Estimates from a network trained on simulations for materials that may not exist (not simulated directly):

Task: estimate the ML-r2SCAN result for a dilute Mo solute in Zr (space group P63/mmc).
Answer: heat of solution from its element 1.24 eV

Q: What does ML-r2SCAN give for a dilute solid solution of barium in fcc zinc?
A: The heat of solution from its element is 2.59 eV.

Q: What does ML-r2SCAN give for a dilute Al solute in Pt (space group Fm-3m)?
A: The heat of solution from its element is -2.96 eV.

Task: estimate the ML-r2SCAN result for a dilute solid solution of titanium in fcc palladium.
Answer: heat of solution from its element -3.23 eV